ML estimates for known or invented materials (not calculations).

With ML-r2SCAN, we obtain for RuN$_2$ (ruthenium dinitride) (No. 58) an enthalpy of formation of 0.18 eV/atom. Calculations on La20Sn5Bi5Br2N3O5 (Pmn21) with ML-HSE06 yield an enthalpy of formation of -1.68 eV/atom.